According to ML-r2SCAN+rVV10, MgIn21Cu7Sn8N37 in P-1, no. 2 has a bulk modulus K of 154 GPa.
At the ML-r²SCAN level, the (10-12) face of YNbN2 in P6_3/mmc, no. 194 shows a workfunction of 3.4 eV.
According to ML-r2SCAN+rVV10, amorphous Si81La11Al8 oxide (remark: a learned potential made the glass) has a tensile modulus of 67 GPa.
At the ML-r2SCAN with HSE06 band edges level, H-terminated diamond(001) covered by LaPt2 (remark: this method failed a lab check) shows an electron Schottky barrier of 3.5 eV.
At the ML-r2SCAN+rVV10 level, Li16Hg7TiSn8Se8Te24 in Cm, no. 8 shows a shear modulus of elasticity of 11 GPa.
According to ML-r2SCAN+rVV10 with HSE06 band edges, the TaN(110)–MoS2 monolayer interface (remark: this method failed a lab check) has an electron Schottky barrier of 0.5 eV.
According to ML-r2SCAN+rVV10, Si–Ca–Al–O glass (20.8 at.% Si, 13.1 at.% Ca, 4.6 at.% Al and 61.5 at.% O) (remark: a learned potential made the glass) has a dens. of 2.7 g/cc.
According to ML-HSE, BiIn3S6 in P2_1/m, no. 11 has a high-frequency dielectric constant of 8.